Machine-learning estimates for materials that may not exist:

With ML-r²SCAN, we obtain for PrMg2Cu3AgB2 in No. 139 a plasma energy ħω_p of 4.56 eV.
With ML-r²SCAN, we obtain for LaNdZn16Ir in No. 156 a plasma energy ħω_p of 3.37 eV.
With ML-r2SCAN+rVV10, we obtain for Gd4GaTe2S in P2/m a plasma energy ħω_p of 2.76 eV.
Calculations on La3Pt8Ag in R3m with ML-r²SCAN yield a plasma energy ħω_p of 3.36 eV.
With ML-r2SCAN+rVV10, we obtain for Sc3Se3S in No. 2 a plasma energy ħω_p of 2.99 eV.
With ML-r²SCAN, we obtain for Ca2Ta3Al10Co9Ir4 in No. 164 a plasma energy ħω_p of 2.28 eV.
Calculations on NbFe4Sn in No. 216 with ML-r²SCAN yield a plasma energy ħω_p of 2.33 eV.
Calculations on Ba2Au2Bi in Imm2 with ML-r2SCAN+rVV10 yield a plasma energy ħω_p of 2.98 eV.
With ML-r²SCAN, we obtain for Mg2InGa2Ag10Au in No. 216 a plasma energy ħω_p of 5.88 eV.
With ML-r²SCAN, we obtain for Ir6Ni in No. 148 a plasma energy ħω_p of 6.06 eV.
Calculations on Sr10VInPd12 in No. 71 with ML-r²SCAN yield a plasma energy ħω_p of 2.24 eV.
Calculations on Na7GaSn5Sb14Te34 in No. 166 with ML-r2SCAN+rVV10, from the Fermi surface yield a mean plasma frequency of 0.83 eV.
With ML-r²SCAN, we obtain for BaLa2Au6 in No. 191 a plasma energy ħω_p of 4.11 eV.
Calculations on IrV2Se6 in No. 12 with ML-r²SCAN yield a plasma energy ħω_p of 1.58 eV.
With ML-r²SCAN, we obtain for Sr2Ag4InSi3 in P-4m2 a plasma energy ħω_p of 5.22 eV.
With ML-r²SCAN, we obtain for ScNiSn in No. 190 a plasma energy ħω_p of 2.21 eV.
Calculations on Ca2NiIr2 in No. 71 with ML-r²SCAN yield a plasma energy ħω_p of 4.79 eV.
With ML-r²SCAN, we obtain for Zr9AlAgW6 in No. 71 a plasma energy ħω_p of 3.28 eV.
With ML-r²SCAN, we obtain for Nb3Cu2Pd10Se8 in No. 189 a plasma energy ħω_p of 1.89 eV.
Calculations on PdY2S4 in Fd-3m with ML-r²SCAN yield a plasma energy ħω_p of 1.68 eV.
With ML-r²SCAN, we obtain for LaCo3Rh2 in No. 194 a plasma energy ħω_p of 3.37 eV.
Calculations on SrGa in No. 63 with ML-r²SCAN yield a plasma energy ħω_p of 3.22 eV.
Calculations on Mg2Ag10Sn3Te5 in Cm with ML-r2SCAN+rVV10 yield a plasma energy ħω_p of 1.71 eV.
With ML-r²SCAN, we obtain for GdIrCu in No. 74 a plasma energy ħω_p of 3.62 eV.
With ML-r²SCAN, we obtain for Sr5GeSi2 in No. 140 a plasma energy ħω_p of 0.91 eV.
Calculations on ScZrTe4 in No. 123 with ML-r²SCAN yield a plasma energy ħω_p of 3.48 eV.
With ML-r²SCAN, we obtain for Ru2HfGe4 in No. 166 a plasma energy ħω_p of 4.44 eV.
With ML-r²SCAN, we obtain for CaZr4Ta8In2S6 in No. 8 a plasma energy ħω_p of 2.49 eV.
Calculations on Ag5Au2Ga2 in No. 12 with ML-r²SCAN yield a plasma energy ħω_p of 6.33 eV.
Calculations on Ca6MgAl in No. 139 with ML-r²SCAN yield a plasma energy ħω_p of 3.63 eV.
Calculations on FeAl4CuIn2 in No. 123 with ML-r²SCAN yield a plasma energy ħω_p of 4.45 eV.
With ML-r2SCAN+rVV10, we obtain for ThTcBr in R-3m a plasma energy ħω_p of 1.65 eV.